Rough figures, taken from calculations and perturbed at random.

Property: Schottky barrier height for electrons; system: Nb(110) deposited on Sr-terminated orthorhombic perovskite-structured SrZrO3(010); approximate r2SCAN+rVV10 with HSE06 band edges value: about 0.90 eV.
In this work, the energy at the top of the highest solute-atom jump for Zn migration by the vacancy mechanism in BeO (P63mc, wurtzite, on Be's site, paired with a vacancy of Be, charge -2) at the approximate HSE06 level is 0.94 eV.
Approximate HSE06 | S on N's site next to a vacancy of N in BN (F-43m) (remark: S_N–v_N(-2) can rearrange into a lower defect; S_N–v_N(-2) has rearranged away from the named sites; S_N–v_N can rearrange into a lower defect; v_N can rearrange into a lower defect) | association energy (n-type limit, EF = Ec, energy released on pairing) | about 3.91 eV
What does approximate r2SCAN+rVV10 give for the ideal work of separation of hexagonal Cd(0001) on cubic PdGa(100)? 1.3 J m-2.
Entry for NaTaO3/PbGeO3 on LaAlO3(001) (remark: this method failed a lab check: barrier for electrons): approximate dielectric-dependent hybrid + SOC CBO (PbGeO3 relative to NaTaO3) = about -2.21 eV.
Approximate r2SCAN | a complex of O substituting for P and S substituting for P in 3C-GaP (remark: the host may rearrange around O_P–S_P(0)) | association energy ((O(P)-S(P))^{0} formed from O(P)^{-1} + S(P)^{+1}, energy released on pairing) | about 0.66 eV
For a complex of Sn substituting for Hf and an O monovacancy in m-HfO2, we find the approximate r2SCAN association energy ((Sn(Hf)-V(O))^{-1} formed from Sn(Hf)^{-1} + V(O)^{0}, energy released on pairing) to be about 2.2 eV.
We consider a complex of N substituting for O and Ta substituting for Hf in polar orthorhombic HfO2 (Pca2_1), for which the approximate HSE06 transition level ε(0/-1) measured down from the CBM is about 1.10 eV.
For cubic NbO(100)/orthorhombic Zn2SnO4(001) [spinel (100)] (remark: this method failed a lab check: a barrier's change between two metals on one substrate), approximate r2SCAN+rVV10 with HSE06 band edges gives the Schottky barrier height for electrons as -0.90 eV.
